{"compound": "Ba1 P3", "space_group": "No. 2", "method": "ML-r2SCAN meta-GGA", "rigidity modulus [GPa]": 26}
{"compound": "Cs2 K1 Nd1 O15 S4(010)", "space_group": "No. 2", "method": "ML-RPBE", "DFT (RPBE) adsorption energy for N* [eV]": 2.8}